| Compound | Method | Remark | Result |
|---|---|---|---|
| junction between In0.125Al0.875As0.25Sb0.75 and GaSb, (001) orientation, at the in-plane lattice constant of Al0.8125Ga0.1875Sb | ML-HSE06 + SOC | this method failed a lab check | valence band discontinuity ΔEv (positive if higher in In0.125Al0.875As0.25Sb0.75) -0.49 eV |
| Al0.3125Ga0.6875P/AlAs on GaAs(001) | ML-HSE06 + SOC | this method failed a lab check | valence band discontinuity ΔEv (positive if higher in Al0.3125Ga0.6875P) 0.10 eV |
| Zn0.75Mg0.25S0.5O0.5/AlAs0.375P0.625 on ZnSe(001) | ML-HSE06 + SOC | this method failed a lab check | valence band discontinuity ΔEv (positive if higher in Zn0.75Mg0.25S0.5O0.5) -0.87 eV |
| junction between CdS and AlPSb (Sb content 6.25%), (110) orientation, at the in-plane lattice constant of GaAs | ML-HSE06 + SOC | this method failed a lab check | valence band discontinuity ΔEv (positive if higher in CdS) -0.86 eV |
| InAs/AlAs0.6875Sb0.3125 on InP(110) | ML-HSE06 + SOC | this method failed a lab check | valence band discontinuity ΔEv (positive if higher in InAs) 0.29 eV |
| AlP0.875Sb0.125/AlAs0.5P0.5 on AlAs0.75P0.25(001) | ML-HSE06 + SOC | this method failed a lab check | valence band discontinuity ΔEv (positive if higher in AlP0.875Sb0.125) 0.20 eV |
| junction between In0.5Ga0.5As0.8125P0.1875 and InP, (001) orientation, at the in-plane lattice constant of InP | ML-HSE06 + SOC | this method failed a lab check | valence band discontinuity ΔEv (positive if higher in In0.5Ga0.5As0.8125P0.1875) 0.40 eV |
| junction between InGaAs (In content 81.25%) and InGaAs (In content 37.5%), (110) orientation, at the in-plane lattice constant of InP | ML-HSE06 + SOC | this method failed a lab check | valence band discontinuity ΔEv (positive if higher in In0.8125Ga0.1875As) 0.08 eV |